Machine-learning estimates, not calculations

TaNi2(110) (I4/mmm) on top of ZrTe(11-20) (P-6m2) by estimated r²SCAN+rVV10 => work of separation W_sep 2.47 J/m2